Machine-learning estimates, not calculations

Formula & Functional & Remark & Work of separation [J/m²] \\
\hline
P-4m2 InGaP2(100) [zincblende (110)] on Cmce BaB2Se6(001) & ML-estimated r2SCAN+rVV10 & - & 0.3 \\
P63/mmc Zr2N2S(0001) on P63mc AlN(0001)A & ML-estimated r2SCAN+rVV10 & - & 3.3 \\
rhombohedral Th$_{3}$N$_{4}$(0001) covered by hexagonal TlInS$_{2}$(0001) & ML-estimated r2SCAN+rVV10 & - & 0.4 \\
tetragonal Ta$_{2}$Ni(110) covered by tetragonal PdHg(110) & ML-estimated r2SCAN+rVV10 & - & 3.6 \\
orthorhombic Ta$_{3}$N$_{5}$(001) covered by monoclinic Nb$_{2}$O$_{5}$(100) & ML-estimated r2SCAN+rVV10 & - & 1.4 \\
tetragonal Sr$_{4}$P$_{2}$O(110) covered by fcc Cu(110) & ML-estimated r2SCAN+rVV10 & this method failed a lab check: work of separation & 1.5 \\
tetragonal Ca$_{4}$As$_{2}$O(101) covered by cubic Fe(110) & ML-estimated r2SCAN+rVV10 & this method failed a lab check: work of separation & 1.7 \\
tetragonal SrNb$_{4}$O$_{6}$(001) covered by hexagonal WN(10$\bar{1}$0) & ML-estimated r2SCAN+rVV10 & - & 2.3 \\
rhombohedral TlBiTe$_{2}$(10$\bar{1}$4) covered by cubic BaF$_{2}$(110) & ML-estimated r2SCAN+rVV10 & - & 0.4 \\
CuZn(110)/GaN(11$\bar{2}$0) interface & ML-estimated r2SCAN+rVV10 & this method failed its lab check & 1.6 \\
cubic Ti$_{2}$C(111) covered by hexagonal BaAg$_{5}$(11$\bar{2}$1) & ML-estimated r2SCAN+rVV10 & - & 2.7 \\
palmierite-type Ba$_{3}$V$_{2}$O$_{8}$(01$\bar{1}$5) covered by cubic TiIr$_{3}$(110) & ML-estimated r2SCAN+rVV10 & this method failed a lab check: work of separation & 1.5 \\
hexagonal Al$_{5}$C$_{3}$N(0001) covered by orthorhombic BaSiO$_{3}$(001) & ML-estimated r2SCAN+rVV10 & - & 0.9 \\
Sc(0001) on Nb-ended NbB2(0001) (aluminium diboride structure) & ML-estimated r2SCAN+rVV10 & this method has passed no lab check, and failed one on pairs that react & 4.1 \\
tetragonal ZrSiSe(001) covered by fcc Co(100) & ML-estimated r2SCAN+rVV10 & - & 1.8 \\
chalcopyrite MgGeAs$_{2}$(001) covered by δ-UO$_{3}$(110) & ML-estimated r2SCAN+rVV10 & - & 1.4 \\
Fm-3m HoTe(100) on I-4 Cu2ZnGeTe4(100) & ML-estimated r2SCAN+rVV10 & this method failed a lab check: work of separation & 0.8 \\
Pm-3m LaSn3(111) on Cmcm InI(010) & ML-estimated r2SCAN+rVV10 & this method failed a lab check: work of separation & 0.6 \\
rhombohedral Sr$_{3}$P$_{2}$O$_{8}$(0001) covered by trigonal Ti$_{3}$O(10$\bar{1}$0) & ML-estimated r2SCAN+rVV10 & this method failed a lab check: work of separation & 1.1 \\
Pm-3m RuAl(100) on I4/mmm TaNi2(001) & ML-estimated r2SCAN+rVV10 & - & 5.1 \\
Pm-3m YPd3(110) on I-4 Zr3Te(101) & ML-estimated r2SCAN+rVV10 & - & 3.1 \\
monoclinic Ta$_{2}$O$_{5}$(100) covered by cubic LuPd(110) & ML-estimated r2SCAN+rVV10 & this method failed a lab check: work of separation & 2 \\
tetragonal SmSF(001) covered by cubic Ge(110) & ML-estimated r2SCAN+rVV10 & - & 0.8 \\
β-PbF$_{2}$(111) covered by TiSi2-type RuAl$_{2}$(001) & ML-estimated r2SCAN+rVV10 & - & 0.9 \\
trigonal Ag$_{2}$F(10$\bar{1}$0) covered by tetragonal CuAu(101) & ML-estimated r2SCAN+rVV10 & - & 1.6 \\
P63/mcm Sc5Ge3(0001) on C2/m Ni3Sn4(20-1) & ML-estimated r2SCAN+rVV10 & - & 2.6 \\
Fd-3m Bi2Ir2O7(110) on P21212 Pd7Se4(010) & ML-estimated r2SCAN+rVV10 & - & 2 \\
Cu3Au-type PaIr$_{3}$(100) covered by monoclinic CuAl(10$\bar{1}$) & ML-estimated r2SCAN+rVV10 & - & 5.1 \\
L12 NbIr$_{3}$(110) covered by tetragonal TiAl$_{3}$(001) & ML-estimated r2SCAN+rVV10 & - & 5.4 \\
P63mc InN(11-20) on R-3 MgPSe3(0001) & ML-estimated r2SCAN+rVV10 & - & 0.4 \\
Fm-3m Co2FeAl(100) on Pm-3m FeNi3(100) & ML-estimated r2SCAN+rVV10 & - & 4.4 \\
hexagonal Tm(0001) covered by hexagonal NiSb(10$\bar{1}$0) & ML-estimated r2SCAN+rVV10 & - & 2.9 \\